Learned estimates of DFT results for materials that may not exist.

[ML-HSE06+SOC] In0.5Ga0.5As0.9375Sb0.0625/In0.25Al0.75P on In0.375Ga0.625Sb(001) (remark: this method failed a lab check): valence band lineup (In₀.₅Ga₀.₅As₀.₉₃₇₅Sb₀.₀₆₂₅ measured from In₀.₂₅Al₀.₇₅P) = 0.46 eV
[ML-DFT-r2SCAN] AsCoNi (space group Amm2): shear modulus = 57 GPa
[ML-DFT-r2SCAN] scandium (space group P6₃/mmc), dilute Pt solute: enthalpy of dissolution of the solute from its elemental form = -2.04 eV
[ML-DFT-r2SCAN] Al₉CuNi₃Y₉Zn₆ (space group P6̄2m), (101̄0) surface: work function Φ = 3.20 eV
[ML-r2SCAN+rVV10 with HSE06 band edges] In2AgAsS2 (space group I-4m2), Er-on-Ag substitution, at the chemical potential limit most favorable to the defect (remark: further charges may be stable): midgap formation energy = 0.93 eV
[ML-r2SCAN+rVV10] CdHf₅PSb₄ (space group P4̄m2): shear modulus = 57 GPa
[ML-r2SCAN with HSE06 band edges] lanthanum yttrium oxide (space group Pnma), N_O (remark: further charges may be stable): (0/-1) CTL above the VBM = 2.25 eV
[ML-DFT-r2SCAN] B₆CoMg₂ (space group Pbam): bulk elastic modulus = 187 GPa
[ML-DFT-HSE06] BMoO₉Sc₃ (space group P6₃), (101̄0) surface, from the bulk band edges: ionization potential (IP) = 9.17 eV
[ML-DFT-PBEsol] Fe₃SiSn (space group Pm3̄m): formation energy = -0.15 eV per atom
[ML-r2SCAN+rVV10 with HSE06 band edges] C2/m NbAs2(20-1) on Pnma LaInO3(100) (remark: this method failed a lab check): barrier height ΦBn = 1.24 eV
[ML-r2SCAN+rVV10 with HSE06 band edges] monolayer MoSi2N4 on NbSe2 (remark: this method failed a lab check): barrier height ΦBn = 1.90 eV
[ML-HSE06+SOC] Si₀.₁₈₇₅Ge₀.₇₅Sn₀.₀₆₂₅/Si₁₋ₓGeₓ (x = 0.53125) heterojunction, pseudomorphic on Ge(110) (remark: this method failed a lab check): valence band lineup (Si₀.₁₈₇₅Ge₀.₇₅Sn₀.₀₆₂₅ measured from Si₀.₄₆₈₇₅Ge₀.₅₃₁₂₅) = 0.25 eV
[ML-DFT-r2SCAN] Rh5Pt (space group Cmmm), (111) surface: work function Φ = 4.84 eV
[ML-DFT-r2SCAN] BaMg3Al2Pd (space group P63/mmc): plasma energy ħω_p = 3.71 eV
[ML-DFT-r2SCAN] La2NiRhB2N2 (space group P-4m2), (112) surface: work function Φ = 2.79 eV